compound	symmetry	system	theory	remark	trap level E_t − E_v (0/−) [eV]
ScAl7As8	Cm, monoclinic	aluminum vacancy	ML-r2SCAN with HSE06 band edges	further charges may be stable	0.72